Estimates for ideal, clean interfaces

ML-predicted r2SCAN+rVV10 predicts that Fm-3m Al(100) on P4/nmm SrTiN2(001) (remark: this method failed a lab check: work of separation) has an ideal work of separation (W_sep) of 1.21 J/m^2.
ML-predicted r2SCAN+rVV10 gives hcp Lu(0001)/rhombohedral InSe(0001) (remark: this method failed a lab check: work of separation) an ideal work of separation (W_sep) of 2.06 J/m^2.
ML-predicted r2SCAN+rVV10 predicts that cubic Xe(111)/orthorhombic LiB3O5(100) has an ideal work of separation (W_sep) of 0.2 J/m^2.
ML-predicted r2SCAN+rVV10 predicts that hexagonal InGaO3(11-20)/tetragonal CuAlSe2(101) has an ideal work of separation (W_sep) of 1.42 J/m^2.
ML-predicted r2SCAN+rVV10 gives trigonal La2O3(01-11)/rhombohedral RbDyS2(11-20) an ideal work of separation (W_sep) of 1.06 J/m^2.
ML-predicted r2SCAN+rVV10 predicts that layered LiNbO2(0001)/cubic CsF(100) has an ideal work of separation (W_sep) of 0.74 J/m^2.
ML-predicted r2SCAN+rVV10 predicts that cubic Fe3O4(100)/hexagonal AgCoO2(10-10) (remark: this method failed a lab check: work of separation) has an ideal work of separation (W_sep) of 1.69 J/m^2.
ML-predicted r2SCAN+rVV10 gives P63/mmc Be(10-11) on Fm-3m Mg2Sn(111) (remark: this method failed a lab check: work of separation) an ideal work of separation (W_sep) of 1.15 J/m^2.
ML-predicted r2SCAN+rVV10 predicts that Fd-3m LiZn(111) on F-43m GaSb(111)A (remark: this method failed a lab check: work of separation) has an ideal work of separation (W_sep) of 1.43 J/m^2.
ML-predicted r2SCAN+rVV10 gives Pm-3m KMgF3(100) on Fm-3m CdF2(110) an ideal work of separation (W_sep) of 0.91 J/m^2.
ML-predicted r2SCAN+rVV10 gives rhombohedral Ni3Se2(10-11)/tetragonal Sr4As2O(001) (remark: this method failed a lab check: work of separation) an ideal work of separation (W_sep) of 0.8 J/m^2.
ML-predicted r2SCAN+rVV10 gives Fm-3m MgSe(100) on P63/mmc WSe2(0001) an ideal work of separation (W_sep) of 0.32 J/m^2.